{"compound": "amorphous Fe34B39Co17Ti10", "method": "ML-r2SCAN meta-GGA", "remark": "a learned potential made the glass", "density ρ [g/cm^3]": 6.72}
{"compound": "Mo9 Sr5", "space_group": "R-3m, No. 166", "system": "neutral Mo vacancy defect (v_Mo), molybdenum chemical potential at its upper limit", "method": "ML-r2SCAN meta-GGA", "formation enthalpy [eV]": 1.57}
{"compound": "β-AlGa0.5In0.5O3/β-Al1.25In0.25Ga0.5O3 heterojunction, (001) orientation, at the in-plane lattice constant of β-AlGaO3", "method": "an ML model of a dielectric-dependent hybrid+SOC", "remark": "this method failed a lab check", "conduction-band edge of the second layer above that of the first layer [eV]": 0.63}
{"compound": "Ba4 Mg1 Sr3", "space_group": "P4/mmm, No. 123", "system": "neutral Sr vacancy defect (v_Sr), strontium chemical potential at its upper limit", "method": "ML-r2SCAN meta-GGA", "formation enthalpy [eV]": 0.80}
{"compound": "As4 Cd2 Si1 Sn1", "space_group": "I-4, No. 82", "method": "ML-r2SCAN+rVV10", "mean κ_lat at room temperature with no phonon–isotope scattering (r2SCAN phonon BTE) [W/m-K]": 6.3}
{"compound": "C4 U1 Zr3 (131) surface", "space_group": "Cmmm, No. 65", "method": "ML-RPBE", "DFT-RPBE adsorption energy E_ads of C [eV]": 2.11}
{"compound": "Re1 Ru1 (11-21) surface", "space_group": "P-6m2, No. 187", "method": "ML-RPBE", "*CO adsorption energy ΔE from RPBE [eV]": -1.91}
{"compound": "Ra2In3Ga3O11", "space_group": "P21212", "system": "interstitial Ra", "method": "ML-HSE06 hybrid DFT", "remark": "further charges may be stable", "trap level Et − Ev (+/0) [eV]": 3.38}
{"compound": "LaY2Mg2", "space_group": "Cmcm", "method": "ML-r2SCAN meta-GGA", "formation energy [eV/atom]": -0.06}
{"compound": "Co2 Fe1 Sc1 (0001) surface", "space_group": "R-3m, No. 166", "method": "an ML model of the study of adsorption in HSE06+D4 (starting from r2SCAN's structures)", "energy change on hydrogen adsorption using the HSE06 hybrid functional with Grimme's D4 dispersion [eV]": -0.83}
{"compound": "C6 Ga3 Hf2 Mo2 Ta6", "space_group": "P4/mmm, No. 123", "method": "ML-r2SCAN meta-GGA", "B0 [GPa]": 231}
{"compound": "B1 In2", "space_group": "P21/c, No. 14", "method": "ML-r2SCAN meta-GGA", "predicted bandgap energy [eV]": 0.00}
{"compound": "Ge1 Pd1 Sb1", "space_group": "P-1, No. 2", "system": "neutral Ge vacancy defect (v_Ge), germanium chemical potential at its upper limit", "method": "ML-r2SCAN meta-GGA", "formation enthalpy [eV]": 1.26}
{"compound": "Cd5 Cs2 Se8 Sn1", "space_group": "P-42m, No. 111", "method": "ML-r2SCAN+rVV10", "formation energy [eV/atom]": -0.84}
{"compound": "K1 N7 Sc4 W2 (0001) surface", "space_group": "P-3m1, No. 164", "method": "ML-r2SCAN meta-GGA", "vacuum work function [eV]": 2.38}
{"compound": "H5 P1 Pu4", "space_group": "C2/m, No. 12", "method": "ML-r2SCAN+rVV10", "predicted bandgap energy [eV]": 0.00}